ML estimates for real and hypothetical materials (not calculations)

Q: What does ML-r²SCAN give for Ti2Co3PtSi2 (space group P-4m2)?
A: The magnitude of the spin polarisation P at the Fermi energy is 98.6 %.

Task: estimate the ML-r²SCAN result for Cd3HfS8 (space group R-3).
Answer: net spin moment 0.000 μ_B/atom

Q: What does ML-r2SCAN+rVV10 with HSE06 band edges give for a film of cubic CdS(110) on 4H SiC(11-20)?
A: The conduction band lineup (film measured from the substrate) is -1.49 eV.

Q: What does ML-r2SCAN shifted to the HSE06 gap give for lead tetrafluoride (space group C2/m)?
A: The Δn(λ → ∞) is 0.077.

Q: What does ML-r2SCAN+U give for Sr2Ni(SeO3)3 (space group P-1)?
A: The F_vib(600 K) is -74 meV atom⁻¹.

Task: estimate the ML-r²SCAN result for Lu7In7Cu7SnAu (space group Cccm).
Answer: transverse acoustic velocity 2.20 km s⁻¹

Task: estimate the ML-r2SCAN+rVV10 result for Al12Ir2Br3Cl3 (space group P1) (at 300 K).
Answer: median free path ℓ of the phonons that carry heat 25.6 nm